Surrogate-model predictions

bixbyite In2O3, W_In-Li_i complex | estimated HSE06 (remark: shallow levels aren't counted) | charge transition level (+3/+2) below the conduction band minimum: 0.05 eV
monoclinic ZrO2, Sn occupying one Zr site and N at a site normally held by O on neighbouring sites | surrogate HSE06 (remark: shallow levels aren't counted) | CBM-referenced depth of ε(+4/+3): 3.97 eV
α-Al2O3, substitutional Cd on the Al site adjacent to the Cd_Al substitutional defect | ML-estimated HSE06 (remark: shallow levels aren't counted) | depth of the -1/-2 level below the CBM: 6.34 eV
diamond (C), S on the C site beside a Cu atom occupying a C site | ML-HSE06 (remark: shallow levels aren't counted) | distance of the -1/-2 level below the conduction band: 0.37 eV
c-Si, Pd-on-Si substitution and Zn substituting for Si side by side | surrogate HSE06 (remark: shallow levels aren't counted) | energy of the 0/-1 transition below the conduction band bottom: 0.21 eV